Approximate values: calculated results with some random noise added.

Going by approximate r2SCAN+rVV10 with HSE06 band edges, the conduction band offset (top layer relative to the bottom layer) for MoTeS on PtTe2 (remark: unreliable, as it has next to no gap) should be -0.4 eV.
We report the approximate r2SCAN with HSE06 band edges hole injection barrier for Sc5Si3 on Si(111), with interfacial O (remark: this method failed its lab check) as 0.65 eV.
The approximate DFT-HSE06 data give the (+/2+) defect level above the top of the valence band for the complex formed by fluorine incorporated on the oxygen sublattice and nitrogen incorporated on the oxygen sublattice in MgO as 0.66 eV.
The table lists the approximate DFT-r2SCAN Arrhenius activation energy for diffusion for titanium-vacancy-assisted migration of titanium-site germanium in Ti (P63/mmc, No. 194, hcp) as about 3.12 eV.
Evaluating the hole injection barrier for a crystalline MoTiN2 gate on amorphous Al2O3, with 7 interfacial O atoms per nm² (remark: a learned potential made the glass; doubtful) with approximate r2SCAN with HSE06 band edges gives 2.5 eV.
For substitutional Se on the Ge site at the GaAs/Ge(001) interface (at a coverage of 1.55 × 10¹⁴ atoms cm⁻²), the approximate DFT-HSE06 band offset shift (GaAs − Ge) is about 0.40 eV.
The electron injection barrier obtained with approximate r2SCAN+rVV10 with HSE06 band edges for Pnma YScO3(100) covered by Pm-3m TmIn3(110) (remark: this method failed a lab check: a barrier's change between two metals on one substrate; 4f levels left out) is about 1.89 eV.
The (-/0) defect level above the top of the valence band for C on Al's site next to La on Al's site in alpha-Al2O3 (R-3c), according to approximate DFT-r2SCAN, is 4.45 eV.
The table lists the approximate r2SCAN+rVV10 interface separation energy for C2/c MgGeO3(010)/Cmcm InVO4(001) as 1.56 J/m2.
Going by approximate DFT-HSE06, the pair binding energy (> 0 is attractive) for neutral pair from neutral constituents for the complex formed by a substitutional nitrogen atom and an interstitial fluorine atom in Si should be about 2.8 eV.
For the valence band offset (film relative to the substrate) for Pnma GeSe(100)/P3121 GeO2(10-11), the approximate r2SCAN+rVV10 with HSE06 band edges value is about 2.71 eV.
Using approximate r2SCAN+rVV10 with HSE06 band edges, we find that the conduction band offset (top layer relative to the bottom layer) for a bilayer with HfSe3 on top of MoS2 is -0.20 eV.
The approximate r2SCAN+rVV10 with HSE06 band edges prediction for the electron injection barrier of Fm-3m LiH(100) covered by P63/mmc Tm(10-10) (remark: this method failed a lab check: a barrier's change between two metals on one substrate; 4f levels left out) is 0.80 eV.
For F-43m CdS(110)/Fm-3m PbSe(100), the interface separation energy expected from approximate r2SCAN+rVV10 is 0.1 J/m2.
